Surrogate-model predictions for materials that may not exist

Formula	Method	Remark	Result
non-crystalline As<sub>35</sub>Ge<sub>26</sub>Sb<sub>16</sub>Se<sub>23</sub>	ML-r2SCAN+rVV10	a learned potential made the glass	modulus of elasticity in tension 33 GPa
R-3m Sb(0001) on I-42d CuGaSe2(101)	ML-r2SCAN+rVV10 with HSE06 band edges	this method failed a lab check	n-SBH 0.5 eV
non-crystalline Si<sub>0.69</sub>Al<sub>0.24</sub>Sc<sub>0.07</sub>O<sub>x</sub>N<sub>y</sub> (N/(N+O) = 0.36)	ML-r2SCAN	a learned potential made the glass	energy of formation (E<sub>form</sub>) -2.3 eV per atom
In(101)/pseudobrookite-structured Ta<sub>3</sub>N<sub>5</sub>(110)	ML-r2SCAN+rVV10 with HSE06 band edges	-	n-SBH 0.2 eV
monolayer SnSe on AuIn2(111)	ML-r2SCAN+rVV10	-	work per unit area to rigidly separate the interface 0.6 J m⁻²
Al host with Te solute at T = 550 K	ML-r2SCAN	-	GB segregation free energy -1.1 eV
non-crystalline Zr<sub>0.76</sub>Sc<sub>0.24</sub>O<sub>1.88</sub>	ML-r2SCAN with HSE06's shift	a learned potential made the glass; this method failed a lab check	estimated Tauc gap 5.1 eV
non-crystalline Ge<sub>8</sub>Se<sub>39</sub>Te<sub>53</sub>	ML-r2SCAN+rVV10	a learned potential made the glass	formation energy relative to the pure elements 0.0 eV per atom